CoScO$_{3}$ in Pnma, neutral O vacancy ($\mathrm{V_{O}}$), O-rich / ML-r²SCAN / E$_{form}$ 3.67 eV
Sr$_{2}$Mo$_{2}$O$_{5}$ in C2/c, neutral Mo vacancy ($\mathrm{V_{Mo}}$), Mo-rich / ML-r²SCAN / E$_{form}$ 1.12 eV
KGe$_{2}$V$_{3}$O$_{9}$ in P6$_{3}$/mmc, neutral O vacancy ($\mathrm{Vac_{O}}$), O-rich / ML-r2SCAN+U / E$_{form}$ 3.98 eV
GdAs6RuO18 in C2/m, neutral Gd vacancy, Gd-rich / ML-r²SCAN / E$_{form}$ 11.00 eV
ScReC$_{2}$ in P6$_{3}$/mmc, neutral Sc vacancy ($\mathrm{V_{Sc}}$), Sc-rich / ML-r²SCAN / E$_{form}$ 4.48 eV
Bi$_{2}$CuIrO$_{6}$ in P2$_{1}$/c, neutral O vacancy ($\mathrm{V_{O}}$), O-rich / ML-r²SCAN / E$_{form}$ 2.37 eV
Si(TeO$_{3}$)$_{2}$ in P2$_{1}$/c, neutral Si vacancy ($\mathrm{V_{Si}}$), Si-rich / ML-r²SCAN / E$_{form}$ 13.20 eV
GeTa$_{2}$O$_{7}$ in P2$_{1}$/c, neutral O vacancy ($\mathrm{V_{O}}$), O-rich / ML-r²SCAN / E$_{form}$ 4.13 eV